| crystal | theory | remark | valence band lineup (film measured from the substrate) [eV] |
|---|---|---|---|
| CaZrO₃(001)/TbVO₄(100) | ML-r2SCAN+rVV10 with HSE06 band edges | 4f levels left out | 0.5 |
| Mg₂Ge(111)/BiO₂(111) | ML-r2SCAN+rVV10 with HSE06 band edges | - | 2.0 |
| LiRhO₂(0001)/rhombohedral MoO₂(0001) | ML-r2SCAN+rVV10 with HSE06 band edges | - | 0.0 |
| Cs₂PbCl₆(110)/ZnSe(110) | ML-r2SCAN+rVV10 with HSE06 band edges | - | -2.1 |
| monoclinic Al₂O₃(100)/BaSe(100) | ML-r2SCAN+rVV10 with HSE06 band edges | - | -2.7 |
| InSb(110)/ZnF₂(100) | ML-r2SCAN+rVV10 with HSE06 band edges | - | 4.9 |
| P-3m1 MgCl2(0001) on Pm-3m SrTiO3(110), fit 4 | ML-r2SCAN+rVV10 with HSE06 band edges | - | -1.9 |
| P-3m1 HfSe2(0001) on I41/a BaWO4(001) | ML-r2SCAN+rVV10 with HSE06 band edges | - | 2.1 |
| I-4 ZnGa2S4(100) on P-4m2 InGaSb2(100) [zincblende (110)] | ML-r2SCAN+rVV10 with HSE06 band edges | - | -2.1 |
| NaBr(100)/BiGaO₃(001) | ML-r2SCAN+rVV10 with HSE06 band edges | - | -0.2 |
| Pnnm FeP2(101) on Fd-3m Si(110), fit 3 | ML-r2SCAN+rVV10 with HSE06 band edges | - | -0.4 |
| P-62m CaAgP(10-10) on Fm-3m BaTe(100) | ML-r2SCAN+rVV10 with HSE06 band edges | - | 1.8 |
| rhombohedral Al₂O₃(011̄2)/CsPbF₃(100) | ML-r2SCAN+rVV10 with HSE06 band edges | - | -1.6 |
| YScO₃(100)/rhombohedral LaAlO₃(011̄2), coincidence cell 3 | ML-r2SCAN+rVV10 with HSE06 band edges | - | -0.9 |
| Nb₂O₅(100)/Ta₃N₅(001) | ML-r2SCAN+rVV10 with HSE06 band edges | - | -2.3 |
| I4/mmm SrO2(001) on Fm-3m CaO(100), fit 2 | ML-r2SCAN+rVV10 with HSE06 band edges | - | -0.4 |
| SrMg₂Sb₂(0001)/BaSrTi₂O₆(110) [perovskite (100)] | ML-r2SCAN+rVV10 with HSE06 band edges | - | 3.3 |
| KF(100)/CaMg₂As₂(0001) | ML-r2SCAN+rVV10 with HSE06 band edges | - | -6.4 |
| YAlO₃(100)/Mg₂Si(110), coincidence cell 2 | ML-r2SCAN+rVV10 with HSE06 band edges | - | -4.6 |
| AlF₃(011̄2)/SnSe(100) [Pnma] | ML-r2SCAN+rVV10 with HSE06 band edges | - | -7.2 |
| SrCaGe(100)/ZnTe(100), coincidence cell 2 | ML-r2SCAN+rVV10 with HSE06 band edges | - | 0.8 |
| P42/mnm TiO2(101) on I-42m Cu2CdGeTe4(110), fit 2 | ML-r2SCAN+rVV10 with HSE06 band edges | - | -2.5 |
| P3121 GeO2(10-11) on Pnma Sb2S3(100) | ML-r2SCAN+rVV10 with HSE06 band edges | - | -3.1 |
| MgTe₂O₅(001)/KMgF₃(100) | ML-r2SCAN+rVV10 with HSE06 band edges | - | 3.9 |